Provenance: each value below was estimated by a machine-learned model emulating the named method, and none was calculated or measured. Some random noise has been added.

With estimated r²SCAN, the interface segregation energy for interstitial O at the boundary between Si(110) and a film of Ir2Si (remark: an idealized interface) is -1.4 eV.
The estimated HSE06 value of the binding energy (neutral defects, positive if bound) for the (Mo_W–O_S) defect complex in 2H-WS₂ (P6₃/mmc) is 0.4 eV.
Going by estimated HSE06, the E_bind (positive = bound) for neutral pair from neutral constituents for a Mn–Na defect pair (Mn(Ge)–Na(i)) in zinc-blende SiGe (ordered alloy) should be 1.64 eV.
The estimated r2SCAN+rVV10 relaxed work of separation (impurity left on the energetically preferred surface) for a layer of Cr(110) on a substrate of α-cristobalite-type SiO2(101) with 7.3e14 atoms/cm² of S sandwiched between them (remark: this method failed a lab check: a work of adhesion's change between two substrates) is 0.4 J m⁻².
With estimated r²SCAN, the interface segregation energy (lowest-energy interface site minus semiconductor bulk site) for interstitial Ag placed at the TaPt2-on-Si(001) interface (remark: an idealized interface) is -2.04 eV.
The predicted binding energy (positive if they attract) (between neutral defects) for a vacancy–tantalum defect pair (v_N–Ta_i) in AlN, using estimated HSE06, is 3.0 eV.
Going by estimated HSE06, the neutral-pair binding energy (positive when the pair is more stable than its separate neutral parts) for an adsorbed F atom with Bi substituting for S as its nearest neighbour in 1L WS2 should be about 1.59 eV.
For Au(001) on Si-ended CoSi(111) with 0.88 ML of O where the two meet (remark: not checked against measurements), the work of separation (relaxed, with the impurity staying on whichever surface gives the lower energy) at the estimated r²SCAN level of theory is 0.4 J m⁻².
We consider the complex formed when one Hf atom in an interstitial position joins the Al4V cluster in Ge, for which the estimated HSE06 capture energy (drop in energy on adding one neutral interstitial to the neutral cluster) is 2.1 eV.
The estimated r²SCAN value of the minimum segregation energy (interface minus semiconductor interior, at the most favourable site) for an extra Zn atom between lattice sites located at the Si(001)/ScNiSi boundary (remark: an idealized interface) is -2.0 eV.
